Estimates, from a fitted model

ML-estimated coefficient of thermal conductivity [W/(m K)]:
Co₃Fe₂O₁₂Si₃ = 4.64
H₂MgO₈S₂ = 1.97
Fe₁.₉₆Cu₀.₀₄O₃ (R3̄c, rhombohedral) = 10.3
ErSnTe3 = 0.89
CoGdSb = 3.66
C₂O₇Yb₂ = 3.99
Ta4SiSe4 = 1.37
YSBr = 2.85
GeMnS = 6.5
Cr₃NdP₇ = 3.82
BO₈RbSi₃ = 2.17
O₂PRb = 1.74
F₅KPb₂ = 0.86
CsSnBr₀.₁₃Cl₂.₈₇ = 0.61
CaBe2Sb2 = 7.3
Te0.85Se0.15 = 1.29
IrSbY (F4̄3m, cubic) = 8.5
CsDyO2 = 2.01
FeMgSb = 7.8
AgSe₂Y = 1.00
Ga₂Mo₆Se₆ (P6₃/m, hexagonal) = 2.62
Cl₂La₄MoO₈ = 2.05
Ca2RuS4 = 1.91
Zr₁.₁₂Ir₀.₆₈₆Pt₀.₂₉₄Sb₀.₉ = 5.6